{"compound": "Ag(111) in contact with rock salt-structured NaCl(110)", "method": "ML-r2SCAN+rVV10", "remark": "this method failed a lab check", "work of separation (WoS) [J/m^2]": 0.45}